| compound | functional | predicted first layer's gap [eV] |
|---|---|---|
| In0.4375Al0.5625As0.375Sb0.625/AlAsSb (Sb fraction 0.6875) heterojunction grown on InP(001) | ML-HSE06 with spin–orbit coupling | 1.1 |